Q: What does ML-r2SCAN+rVV10 give for a (10-14)-oriented Ba4S4Se2Sn surface in #166 (from the bulk band edges)?
A: The E_vac − E_VBM is 4.5 eV.

Task: estimate the ML-r2SCAN+rVV10 result for Bi3RaRb3Sr2 in #47.
Answer: hole effective mass mp* 1.2 m₀

Q: What does ML-DFT-HSE06 give for ordered Cs2RbIn0.5Ga0.5F6 in #12?
A: The predicted Eg is 7.3 eV.

Task: estimate the ML-HSE06 with spin–orbit coupling result for the interface of MgSe0.8125Te0.1875 with In0.375Al0.625As0.5Sb0.5 grown on InP(001) (remark: this method failed a lab check).
Answer: ΔEv (first layer relative to the second layer) -1.6 eV

Q: What does ML-r2SCAN with HSE06's shift give for a-Hf31Al5.3La4.5O24.3N34.9 (remark: a learned potential made the glass; this method failed a lab check)?
A: The predicted Tauc gap is 3.2 eV.

Task: estimate the ML-HSE06 with spin–orbit coupling result for the interface of In0.125Ga0.875P with Al0.4375Ga0.5625As0.8125P0.1875 grown on GaAs(110) (remark: this method failed a lab check).
Answer: ΔEv (first layer relative to the second layer) -0.1 eV

Task: estimate the ML-BEEF-vdW, on RPBE's structures result for a (10-10)-oriented Be3Cu13Si2 surface in #187.
Answer: adsorption energy ΔE_ads of CO calculated with the BEEF-vdW functional -0.7 eV

Task: estimate the ML-DFT-r2SCAN result for Ba3Ca4O7 in #71.
Answer: static k value 30